formula  space group  case  theory  remark  result
hexagonal InN (11-20) grown on InSe (0001) [P63/mmc], lattice match 2  -  -  ML-r2SCAN+rVV10 with HSE06 band edges  -  valence band offset (InN relative to InSe) 0.2 eV
NiNb2O6  P321  neutral O vacancy, O-rich  ML-r²SCAN  -  ΔEf 5.3 eV
cubic KCl (100)/monoclinic YNbO4 (22-1) interface  -  -  ML-r2SCAN+rVV10  this method failed a lab check  work of separation per unit area 0.6 J/m2
amorphous SiO2-Al2O3-HfO2 (molar ratio 60:17.6:22.4)  -  -  ML-r2SCAN+rVV10  a learned potential made the glass  Young's modulus E 90 GPa
orthorhombic LaRh (010)/hexagonal YCo5 (0001) interface  -  -  ML-r2SCAN+rVV10  this method failed a lab check  work of separation per unit area 2.8 J/m2
V(110) on Ga2O3(100) (β-gallia structure)  -  -  ML-r2SCAN+rVV10 with HSE06 band edges  -  Ec − EF at the interface 0.1 eV
InSiP3O11  #167  -  ML-r2SCAN+U and HSE06  -  ε_inf 2.6
interface of In0.625Ga0.375P0.1875Sb0.8125 with CdSe (substrate: ZnTe(110))  -  -  ML-HSE06 + SOC  this method failed a lab check  valence band offset (In0.625Ga0.375P0.1875Sb0.8125 relative to CdSe) 1.5 eV
interface of Cd0.75Mg0.25S0.5Se0.5 with In0.125Al0.3125Ga0.5625As (substrate: In0.25Ga0.75As(001))  -  -  ML-HSE06 + SOC  this method failed a lab check  conduction band offset (In0.125Al0.3125Ga0.5625As relative to Cd0.75Mg0.25S0.5Se0.5) 0.5 eV
TlPrMo2O8  #60  -  ML-r²SCAN  -  heat of formation -2.4 eV/atom
BaGa2GeTe5  Fmmm  (111) surface  ML-r²SCAN  -  ionisation energy 5.0 eV
amorphous Hf0.9Lu0.1O1.95 on 4H-SiC  -  -  ML-r2SCAN with hybrid band edges  a learned potential made the glass; this method failed a lab check  conduction band offset (Hf0.9Lu0.1O1.95 relative to 4H-SiC) 0.8 eV
orthorhombic P (010)/hexagonal GdInO3 (10-10) interface  -  -  ML-r2SCAN+rVV10  this method failed a lab check  work of separation per unit area 0.6 J/m2
SrCa2Ti3Ga3N9(010) surface  #9  -  ML-GGA-PBEsol  -  ionisation energy 4.0 eV
ML phosphorene/Y (0001)  -  -  ML-r2SCAN+rVV10 with HSE06 band edges  this method failed a lab check  Ec − EF at the interface 0.7 eV
orthorhombic Au2O3 (110) grown on cubic GaSb (110)  -  -  ML-r2SCAN+rVV10 with HSE06 band edges  -  valence band offset (Au2O3 relative to GaSb) -1.3 eV